Surrogate-model predictions

TaVO5(100)/CaMg2Sb2(10-11) stack by estimated r2SCAN+rVV10 -> work of separation 0.5 J/m²
TiC(100)/LiO(10-10) stack by estimated r2SCAN+rVV10 (remark: this method failed a lab check: work of separation) -> work of separation 1.05 J/m²
VN(100)/Ru5Si3(010) stack by estimated r2SCAN+rVV10 -> work of separation 2.01 J/m²
Tc(10-10)/ThTe(110) stack by estimated r2SCAN+rVV10 -> work of separation 2.91 J/m²
Fm-3m ZrN(100) on Cmcm Hf3AlN(001) by estimated r2SCAN+rVV10 -> work of separation 2.57 J/m²
rhombohedral MoS2(0001)/Li3P(0001) stack by estimated r2SCAN+rVV10 -> work of separation 0.38 J/m²
RuAl(100)/SrF2(111) stack by estimated r2SCAN+rVV10 (remark: this method failed a lab check: work of separation) -> work of separation 0.81 J/m²
ZrNi3(0001)/c-BN(111)B stack by estimated r2SCAN+rVV10 (remark: this method failed a lab check: work of separation) -> work of separation 4.09 J/m²
AlSb(110)/FeGa3(101) stack by estimated r2SCAN+rVV10 -> work of separation 1.83 J/m²
NdZn(100)/AlGaAs2(100) [zincblende (110)] stack by estimated r2SCAN+rVV10 (remark: this method failed a lab check: work of separation) -> work of separation 1.97 J/m²
NdGa2(0001)/In2Ge2O7(010) stack by estimated r2SCAN+rVV10 (remark: this method failed a lab check: work of separation) -> work of separation 3.06 J/m²
Ta2C(01-11)/Rh2P(110) stack by estimated r2SCAN+rVV10 -> work of separation 3.86 J/m²
Cs(111)/BaMg2P2(0001) stack by estimated r2SCAN+rVV10 (remark: this method failed a lab check: work of separation) -> work of separation 0.28 J/m²
NbPd3(112)/GaSe(0001) [P6_3/mmc] stack by estimated r2SCAN+rVV10 (remark: this method failed a lab check: work of separation) -> work of separation 0.97 J/m²
Hf(0001) on top of SrO(110) by estimated r2SCAN+rVV10 (remark: this method failed a lab check: a work of adhesion's change between two substrates) -> work of separation 2.33 J/m²
Nb3Pt(111)/Sr3GaN3(0001) stack by estimated r2SCAN+rVV10 (remark: this method failed a lab check: work of separation) -> work of separation 3.38 J/m²